Machine-learning estimates, not calculations

- monoclinic HfO2 [P21/c], Y on Hf's site next to interstitial Na: surrogate HSE06 (remark: shallow levels aren't counted) 0/-1 ionization level above the VBM 5.65 eV